Values estimated by a neural network

We ran ML-r2SCAN on non-crystalline aluminum silicon scandium oxynitride (Si/(Al+Si+Sc) = 0.42, Sc/(Al+Si+Sc) = 0.08, N/(N+O) = 0.3) (remark: a learned potential made the glass) and found that its estimated energy gap including band tails is 3.21 eV.
When non-crystalline Sc<sub>0.77</sub>Ta<sub>0.23</sub>O<sub>1.73</sub> is calculated with ML-HSE06 (remark: a learned potential made the glass), the estimated energy gap including band tails is 4.92 eV.
When amorphous Si53La29Ta14Al4 oxide is calculated with ML-r2SCAN (remark: a learned potential made the glass), the estimated energy gap including band tails is 4.27 eV.
When amorphous As24Ge6Te56Se14 is calculated with ML-r2SCAN+D3 (remark: a learned potential made the glass), the estimated E<sub>gap</sub> (excl. tail states) is 1.08 eV.
When non-crystalline Ga<sub>0.15</sub>Te<sub>0.85</sub> is calculated with ML-r2SCAN+D3 (remark: a learned potential made the glass), the estimated E<sub>gap</sub> (excl. tail states) is 0.88 eV.
When non-crystalline Ge<sub>0.17</sub>Si<sub>0.04</sub>Sb<sub>0.03</sub>Se<sub>0.11</sub>S<sub>0.65</sub> is calculated with ML-r2SCAN+D3 (remark: a learned potential made the glass), the estimated E<sub>gap</sub> (excl. tail states) is 2.23 eV.
We ran ML-r2SCAN on amorphous Si95Al5 oxynitride with 35% N (remark: a learned potential made the glass) and found that its estimated energy gap including band tails is 3.76 eV.
We ran ML-HSE06 on non-crystalline Sr<sub>0.55</sub>Si<sub>0.32</sub>Ti<sub>0.13</sub>O<sub>1.45</sub> (remark: a learned potential made the glass) and found that its estimated energy gap including band tails is 4.85 eV.
We ran ML-HSE06 on amorphous Ge27Te48Se25 (remark: a learned potential made the glass) and found that its estimated E<sub>gap</sub> (excl. tail states) is 1.51 eV.
We ran ML-r2SCAN+D3 on amorphous Ge19Sb5Te76 (remark: a learned potential made the glass) and found that its estimated E<sub>gap</sub> (excl. tail states) is 0.91 eV.
When non-crystalline Ga<sub>0.22</sub>Si<sub>0.08</sub>As<sub>0.06</sub>Te<sub>0.18</sub>S<sub>0.46</sub> is calculated with ML-r2SCAN+D3 (remark: a learned potential made the glass), the estimated E<sub>gap</sub> (excl. tail states) is 1.58 eV.
We ran ML-r2SCAN on non-crystalline silicon yttrium lanthanum oxynitride (Y/(Si+Y+La) = 0.25, La/(Si+Y+La) = 0.19, N/(N+O) = 0.35) (remark: a learned potential made the glass) and found that its estimated energy gap including band tails is 3.34 eV.